Estimates from a network trained on simulations for real and hypothetical materials (not simulated directly)

ML-r2SCAN+rVV10 gives MnSn2Br6 [C2/m, No. 12] a formation energy of -0.94 eV per atom. ML-r2SCAN+rVV10 predicts that V5Se8 [I-4, No. 82] has a formation energy of -0.94 eV per atom.